a CoSn<sub>2</sub>/AlSb(001) Schottky contact was studied in ML-r2SCAN with HSE06 band edges (remark: this method failed a lab check), where its φ<sub>Bn</sub> equals 1.00 eV. Within ML-r2SCAN with HSE06 band edges, a Fe<sub>3</sub>Si/Ge(111) Schottky contact (remark: this method failed a lab check) is found to have a φ<sub>Bn</sub> of 0.55 eV. a Ni<sub>2</sub>Ga<sub>3</sub>/α-Ga<sub>2</sub>O<sub>3</sub>(0001) Schottky contact was studied in ML-r2SCAN with HSE06 band edges (remark: this method failed a lab check), where its φ<sub>Bn</sub> equals 1.10 eV. an InP<sub>3</sub>/ZnTe(110) Schottky contact was studied in ML-r2SCAN with HSE06 band edges (remark: this method failed a lab check), where its φ<sub>Bn</sub> equals 1.24 eV. Within ML-r2SCAN with HSE06 band edges, ZrIr2 on β-Ga2O3(001) (remark: this method failed a lab check) is found to have a φ<sub>Bn</sub> of 0.09 eV. a ScRu/GaSb(001) Schottky contact was studied in ML-r2SCAN with HSE06 band edges (remark: this method failed a lab check), where its φ<sub>Bn</sub> equals 0.24 eV. a MgB<sub>2</sub>/CdS(0001) Schottky contact was studied in ML-r2SCAN with HSE06 band edges (remark: this method failed a lab check), where its φ<sub>Bn</sub> equals -0.21 eV. an YSn<sub>3</sub>/CdZnTe<sub>2</sub>(001) Schottky contact was studied in ML-r2SCAN with HSE06 band edges (remark: this method failed a lab check), where its φ<sub>Bn</sub> equals 0.32 eV. Within ML-r2SCAN with HSE06 band edges, Lu3Si5 on c-BN(110) (remark: this method failed a lab check) is found to have a φ<sub>Bn</sub> of 2.63 eV. ScGa2 on β-Ga2O3(001) was studied in ML-r2SCAN with HSE06 band edges (remark: this method failed a lab check), where its φ<sub>Bn</sub> equals -0.07 eV. a ZrRu/c-BN(001) Schottky contact was studied in ML-r2SCAN with HSE06 band edges (remark: this method failed a lab check), where its φ<sub>Bn</sub> equals 3.33 eV. Within ML-r2SCAN with HSE06 band edges, an YSb/N-terminated diamond(001) Schottky contact (remark: this method failed a lab check) is found to have a φ<sub>Bn</sub> of 3.45 eV.